formula & symmetry & system & theory & remark & result \\
\hline
orthorhombic Ca1 N1 Y3 & Imma, #74 & - & ML-DFT-r2SCAN & - & estimated band gap 0.0 eV \\
orthorhombic Ge1 Ni2 Sc3 & Pmc2_1, #26 & - & ML-DFT-r2SCAN & - & bulk modulus 103 GPa \\
TiAl (101)/Sn-terminated orthorhombic perovskite-type SrSnO3 (010) & - & - & ML-r²SCAN+rVV10 & this method failed a lab check & work of separation 3.3 J/m² \\
monoclinic Bi16 Se7 Sn7 & Pm, #6 & - & ML-r²SCAN+rVV10 & - & estimated band gap 0.0 eV \\
double-layer GaBiSe3 & - & - & ML-r²SCAN+rVV10 & this method failed a lab check & work of separation 0.27 J/m² \\
YNb3S6 & P6322 & Y and Nb on each other's sites, charge: 0 & ML-DFT-r2SCAN & - & energy to exchange two nearby atoms 4.2 eV \\
orthorhombic S12 Sc2 W3 & Pbcn, #60 & F-on-S substitution & ML-DFT-HSE06 & further charges may be stable & transition level above valence band (+1/0) 1.6 eV \\
F-43m YNiSb(100) on Fm-3m AgCl(110) & - & - & ML-r²SCAN+rVV10 with HSE06 band edges & - & valence offset (film less substrate) 2.1 eV \\
HfSiO4/Pt3Ir interface & - & - & ML-DFT-r2SCAN & a learned potential made the glass & unrelaxed work of separation 0.8 J/m² \\
trigonal MgI2 (0001) with an orthorhombic NdGaO3 (110) overlayer & - & - & ML-r²SCAN+rVV10 with HSE06 band edges & 4f levels left out & valence offset (film less substrate) -0.5 eV \\
Al (111)/lithium niobate-type LiTaO3 (11−20) & - & - & ML-r²SCAN+rVV10 & this method failed a lab check & work of separation 1.3 J/m² \\
glassy Sn0.65Ga0.19Ge0.16O1.9 & - & - & ML-DFT-r2SCAN & a learned potential made the glass & static dielectric constant 13 \\
cubic SrS (100) covered by orthorhombic CaAg (010) & - & - & ML-r²SCAN+rVV10 with HSE06 band edges & this method failed a lab check & electron barrier 0.2 eV \\
orthorhombic N3 Np1 Sr2 & Cmc2_1, #36 & - & ML-DFT-r2SCAN & - & mean electron effective mass 3 m_e \\
bilayer VCoTe2 & - & - & ML-r²SCAN+rVV10 & this method failed a lab check & work of separation 0.37 J/m² \\
tetragonal Ge1 Hf1 O4 & I4_1/amd, #141 & - & ML-DFT-r2SCAN & - & mean linear thermal expansion at 300 K 3 ppm/K \\